Task: estimate the ML-r²SCAN result for Rh3Au on amorphous Al2O3 with 4.5 O/nm² between them (remark: a learned potential made the glass).
Answer: work per unit area to separate the interface without relaxation 1.66 J m-2

Task: estimate the ML-r²SCAN result for Pt3W on amorphous HfO2 with 7 O/nm² between them (remark: a learned potential made the glass).
Answer: work per unit area to separate the interface without relaxation 2.63 J m-2

Task: estimate the ML-r²SCAN result for the HfSiO4/NiTi interface (remark: a learned potential made the glass).
Answer: work per unit area to separate the interface without relaxation 2.32 J m-2

Q: What does ML-r²SCAN give for the HfO2/CdZr interface (remark: a learned potential made the glass)?
A: The work per unit area to separate the interface without relaxation is 1.76 J m-2.